Machine-learning estimates, not calculations

{"formula": "tetragonal TlInSe₂(110) covered by orthorhombic Sr₂Ge(001)", "xc": "ML-predicted r²SCAN+rVV10", "work of separation W_sep [J/m^2]": 1.2}
{"formula": "cubic YH₂(111) covered by hexagonal Nb₂AlC(0001)", "xc": "ML-predicted r²SCAN+rVV10", "work of separation W_sep [J/m^2]": 2.4}